Surrogate-model predictions

We ran estimated r²SCAN+rVV10 on a BaNb4O6(001)/Zr2Si(001) junction and found that its work of separation is 2.88 J/m2.

When a Co2MnSi(111)/La3TaO7(110) junction is calculated with estimated r²SCAN+rVV10 (remark: this method failed a lab check: work of separation), the work of separation is 1.89 J/m2.

We ran estimated r²SCAN+rVV10 on a PdCoO2(0001)/Ta2B(101) junction and found that its work of separation is 5.37 J/m2.

We ran estimated r²SCAN+rVV10 on a Pd(100)/NiSi2(111) junction and found that its work of separation is 4.13 J/m2.

When Fm-3m HoS(100) on Fdd2 Y3Ge5(011) is calculated with estimated r²SCAN+rVV10, the work of separation is 1.13 J/m2.

We ran estimated r²SCAN+rVV10 on a Fe2B(101)/ErAs(100) junction and found that its work of separation is 2.19 J/m2.

We ran estimated r²SCAN+rVV10 on a LaCuOS(001)/MgAs4(100) junction and found that its work of separation is 1.35 J/m2.

When a Cr2AlC(0001)/Pb(100) junction is calculated with estimated r²SCAN+rVV10, the work of separation is 2.66 J/m2.

When a NiAl(110)/Al5C3N(0001) junction is calculated with estimated r²SCAN+rVV10 (remark: this method failed a lab check: work of separation), the work of separation is 1.24 J/m2.

We ran estimated r²SCAN+rVV10 on P63/mmc Ho(10-10) on I4/mcm Fe2B(001) and found that its work of separation is 4.1 J/m2.

We ran estimated r²SCAN+rVV10 on CuAu(101) on C(110) (diamond structure) (remark: this method failed its lab check) and found that its work of separation is 2.49 J/m2.

When a BaAg5(11-21)/Nb2Se3(10-1) junction is calculated with estimated r²SCAN+rVV10, the work of separation is 1 J/m2.

When P6/mmm YB2(10-11) on P63/mmc MoTe2(0001) is calculated with estimated r²SCAN+rVV10 (remark: this method failed a lab check: work of separation), the work of separation is 0.83 J/m2.

When Ca(001) on Na2O(110) (antifluorite structure) is calculated with estimated r²SCAN+rVV10 (remark: this method failed a lab check: a work of adhesion's change between two substrates), the work of separation is 1.01 J/m2.

When a Ti(0001)/TaGe2(10-10) junction is calculated with estimated r²SCAN+rVV10, the work of separation is 4.33 J/m2.

When a hexagonal C(0001)/In(110) junction is calculated with estimated r²SCAN+rVV10, the work of separation is 0.3 J/m2.

When a TiSi2(021) (Cmcm)/NiAs(10-11) junction is calculated with estimated r²SCAN+rVV10, the work of separation is 2.52 J/m2.

When a NdCd(110)/Pt3Si(10-1) junction is calculated with estimated r²SCAN+rVV10, the work of separation is 3.39 J/m2.

We ran estimated r²SCAN+rVV10 on P6/mmm NdGa2(0001) on P42/mnm TiO2(100) (remark: this method failed a lab check: work of separation) and found that its work of separation is 1.97 J/m2.

When an AlInAs2(112) [zincblende (110)]/InGaO3(0001) junction is calculated with estimated r²SCAN+rVV10, the work of separation is 1.65 J/m2.

When a Ni(110)/As2Te3(100) junction is calculated with estimated r²SCAN+rVV10 (remark: this method failed a lab check: work of separation), the work of separation is 2.5 J/m2.

When a Hf5Si3(10-10)/Mg(10-10) junction is calculated with estimated r²SCAN+rVV10, the work of separation is 2.47 J/m2.

When a Nb5Te4(110)/Ni2Si(100) junction is calculated with estimated r²SCAN+rVV10, the work of separation is 2.02 J/m2.

We ran estimated r²SCAN+rVV10 on a TiB(101)/Pd2Si(10-10) junction and found that its work of separation is 4.02 J/m2.